Rough figures, taken from calculations and perturbed at random

{"formula": "aluminum nitride", "case": "nearest-neighbor B_Al–Hf_Al pair", "xc": "approximate HSE06", "binding energy (positive if they attract) (Fermi level at the valence band's top) [eV]": -0.25}
{"formula": "baddeleyite (zirconia)", "case": "nearest-neighbor V_O–V_O pair", "xc": "approximate HSE06", "binding energy (positive if they attract) (between neutral defects) [eV]": 0.01}